Estimates, from a fitted model

ML-estimated bulk modulus [GPa]
Cd₃P₃I₂ is 39.1
Ta₃Si₂ is 225
neodymium pyrogermanate (Nd₂Ge₂O₇) is 133
germanium monoxide (GeO) is 39.6
Co₄LaP₁₂ is 150
BiTeF is 35.5
hexagonal TlZr (P6₃/mmc, no. 194) is 93
Ga₂Na₄Te₅ is 20.8
monoclinic MgI₀.₄Cl₁.₆O₆ (P2₁, no. 4) is 21.9
MnS₂O₄ is 40.5
cubic BaAs (Fm-3m, no. 225) is 35.4
Hf0.9Zr0.1S3 is 45.7
YbCo2Bi2 is 71
Mn₀.₉₈₉Fe₀.₀₁Mg₀.₀₀₁CO₃ is 111
BiInS is 27.1
K0.43Na1.57MgC2O6 is 63
CuMg is 69
CrGeP₃O₁₁ is 53
cubic Ti₁.₀₈₈Zr₀.₀₂Fe₁.₂₂₂Sb (F-43m, no. 216) is 125
hexagonal Tb₂BrO (P6₃/mmc, no. 194) is 66
ErFe₂Si₁.₄Ge₀.₆ is 130
AuGd₄LiO₈ is 131
Sb5I7 is 15.6
Al2Sn2O7 is 219